Machine-learning estimates for possibly hypothetical materials

ML-r²SCAN run on YMg2ZrPt2 (R3) finished: incompressibility = 100 GPa
ML-r2SCAN+U run on Ca3OF5 (P2_1, No. 4) finished: electron band mass = 7.2 m0
ML-r2SCANh run on NaLiGa2Se2S2 (Cmc2_1, No. 36) finished: electronic part of the relative permittivity (εel) = 4.64
ML-r2SCAN+rVV10 with HSE06 band edges run on Sc(0001) on LaScO3(100) (orthorhombic perovskite structure) finished: n-SBH = 1.14 eV
ML-r²SCAN run on Nb3Au2 on top of GaN (10-10) finished: interface energy = 1.07 J m⁻²
ML-HSE06 run on (C2H6OS)(CHBr3) (Cc, No. 9), (100)-oriented surface, from the bulk band edges finished: ionization potential = 6.70 eV
ML-r²SCAN run on a-SiO2/a-HfO2 interface with P–Ti oxide interlayer (cation ratio 50:50) (remark: a learned potential made the glass; this method failed a lab check; the HfO2 is largely crystalline) finished: ΔVth = -0.310 V
ML-r²SCAN run on indium boron niobium oxynitride glass (B/(In+B+Nb) = 0.14, Nb/(In+B+Nb) = 0.06, N/(N+O) = 0.78) (remark: a learned potential made the glass) finished: static k value = 19.8
ML-r²SCAN run on YBiS3 (210) surface (Pnma, No. 62) finished: ionization potential = 5.79 eV
ML-r2SCAN+rVV10 run on ZnGa2S4 (P-3m1, No. 164), neutral Zn monovacancy, Zn-rich finished: formation energy = 2.37 eV
ML-r2SCAN with HSE06 band edges run on Na3ZnIn2Ga3S10 (R3, No. 146), S-on-Zn antisite, in the growth that favours it most (remark: further charges may be stable) finished: formation energy for EF in the middle of the band gap = 1.37 eV
ML-r2SCAN with HSE06's shift run on La0.38Zr0.25Y0.2Sr0.17O1.54 glass (remark: a learned potential made the glass; this method failed a lab check) finished: predicted Tauc-plot optical bandgap = 5.13 eV